Estimated by a model fitted to DFT

cubic Cu$_3$Au (100) with a hexagonal Pt$_2$B (0001) overlayer / ML-predicted r2SCAN+rVV10 / work of separation: 4.2 J/m²
orthorhombic PbO (100) with a rhombohedral B$_{13}$C$_2$ (0001) overlayer / ML-predicted r2SCAN+rVV10 (remark: this method failed a lab check: work of separation) / work of separation: 0.9 J/m²
tetragonal BaTiO$_3$ (100) with a tetragonal Bi$_2$O$_2$Se (112) overlayer / ML-predicted r2SCAN+rVV10 / work of separation: 0.77 J/m²
P63/mmc Co(10-10) on P-3m1 Ge2As2Te5(0001) / ML-predicted r2SCAN+rVV10 (remark: this method failed a lab check: work of separation) / work of separation: 1.48 J/m²
tetragonal Y$_2$BiO$_2$ (001) with a cubic Sc$_3$InN (100) overlayer / ML-predicted r2SCAN+rVV10 / work of separation: 2.25 J/m²
P-3m1 BaMg2As2(0001) on F-43m GaAs(111)B / ML-predicted r2SCAN+rVV10 / work of separation: 1.2 J/m²
orthorhombic Pd$_2$B (101) with an orthorhombic ZrSi (001) overlayer / ML-predicted r2SCAN+rVV10 / work of separation: 3.28 J/m²
rhombohedral GeTe (11$\bar{2}$0) with a trigonal Ti$_2$O (10$\bar{1}$0) overlayer / ML-predicted r2SCAN+rVV10 (remark: this method failed a lab check: work of separation) / work of separation: 2.83 J/m²
hexagonal MoP (10$\bar{1}$1) with a cubic Fe$_3$Al (100) overlayer / ML-predicted r2SCAN+rVV10 / work of separation: 3.77 J/m²
trigonal Ti$_6$O (10$\bar{1}$0) with a cubic Au (110) overlayer / ML-predicted r2SCAN+rVV10 / work of separation: 4.66 J/m²
P63/mcm Zr5Si3(0001) on Pnma YCuS2(001) / ML-predicted r2SCAN+rVV10 (remark: this method failed a lab check: work of separation) / work of separation: 1.64 J/m²
hexagonal YGa$_2$ (10$\bar{1}$1) with a cubic NdMg$_2$ (111) overlayer / ML-predicted r2SCAN+rVV10 / work of separation: 2.04 J/m²